{"formula": "Ti₂AsSe₆", "sg": "C2/m", "xc": "ML-r²SCAN+rVV10", "largest intraband plasma frequency [eV]": 2.9}
{"formula": "Nb20Al2Ga3N25", "sg": "Cm", "xc": "ML-r2SCAN", "largest intraband plasma frequency [eV]": 3.6}
{"formula": "Y6Ir2Ag", "sg": "Immm", "xc": "ML-r2SCAN", "largest intraband plasma frequency [eV]": 1.7}
{"formula": "Ni2Pt3Ag", "sg": "P-3m1", "xc": "ML-r2SCAN", "largest intraband plasma frequency [eV]": 7.2}
{"formula": "NbSn₆Te₂WS₆", "sg": "Pmm2", "xc": "ML-r²SCAN+rVV10", "largest intraband plasma frequency [eV]": 2.6}
{"formula": "Re₁₃Tc₁₃B₂Se₂", "sg": "P-1", "xc": "ML-r2SCAN", "largest intraband plasma frequency [eV]": 3.1}
{"formula": "Ta₂NbV₂Te₄W₂", "sg": "C2/m", "xc": "ML-r2SCAN", "largest intraband plasma frequency [eV]": 2.5}
{"formula": "Mg₄Sc₆In₂Co₉Cu₁₂", "sg": "R3", "xc": "ML-r2SCAN", "largest intraband plasma frequency [eV]": 2.7}
{"formula": "GdHBr", "sg": "R-3m", "xc": "ML-r²SCAN+rVV10", "largest intraband plasma frequency [eV]": 1.2}
{"formula": "ScMnGe₂", "sg": "Pbam", "xc": "ML-r2SCAN", "largest intraband plasma frequency [eV]": 2.5}
{"formula": "V3Ir", "sg": "Cmcm", "xc": "ML-r2SCAN", "largest intraband plasma frequency [eV]": 4.1}
{"formula": "Lu₄Zn₅Ge₆", "sg": "P-3m1", "xc": "ML-r2SCAN", "largest intraband plasma frequency [eV]": 2.5}
{"formula": "Sr₂Pd₄Ge₃Sb", "sg": "P-4m2", "xc": "ML-r2SCAN", "largest intraband plasma frequency [eV]": 5.3}
{"formula": "Mg₂Sc₂Nb₃Ge₂P₁₀", "sg": "R3m", "xc": "ML-r²SCAN+rVV10", "largest intraband plasma frequency [eV]": 2.9}
{"formula": "YPd₂Si", "sg": "R-3m", "xc": "ML-r2SCAN", "largest intraband plasma frequency [eV]": 6.1}
{"formula": "SrInMgAs2", "sg": "I-4m2", "xc": "ML-r²SCAN+rVV10", "largest intraband plasma frequency [eV]": 4.0}